Estimates for ideal, clean interfaces

formula, theory, remark, interfacial work of separation [J/m2]
WB2(10-12) on top of TiRu(100), surrogate r²SCAN+rVV10, -, 5.09
P6/mmm ZrB2(11-20) on Pm-3m HfIr3(100), surrogate r²SCAN+rVV10, -, 5.63
BeTe(111)B on top of Ge2As2Te5(0001), surrogate r²SCAN+rVV10, -, 0.39
Co2MnGa(110) on top of NbRh3(110), surrogate r²SCAN+rVV10, -, 4.49
BN(0001) (layered boron nitride type) covered by Al3Sc(111), surrogate r²SCAN+rVV10, this method failed its lab check, 0.33
Y2Ti2O7(110) on top of PbF2(110), surrogate r²SCAN+rVV10, -, 0.71
CuAu3(111) on top of InGaO3(0001), surrogate r²SCAN+rVV10, this method failed a lab check: work of separation, 0.97
Zr(0001) on top of Ca3SiO(110), surrogate r²SCAN+rVV10, this method failed a lab check: work of separation, 1.65
YZn(100) on top of LaGa2(10-11), surrogate r²SCAN+rVV10, -, 2.08
hexagonal YSi2(10-11) on top of YB4(100), surrogate r²SCAN+rVV10, -, 2.17
SiC2N4(111) on top of Mg2Sn(111), surrogate r²SCAN+rVV10, -, 1.05
PtIn2(111) on top of cubic ZnS(110), surrogate r²SCAN+rVV10, this method failed a lab check: work of separation, 0.66
Al(111) on top of NiAl(110), surrogate r²SCAN+rVV10, -, 2.53
P4/mmm FePd(001) on Immm Nb3B4(001), surrogate r²SCAN+rVV10, -, 5.14
Fm-3m NdSb(100) on I-42d CuAlS2(110), surrogate r²SCAN+rVV10, this method failed a lab check: work of separation, 0.69
P42/mnm MgF2(101) on F-43m AlSb(100), surrogate r²SCAN+rVV10, -, 0.44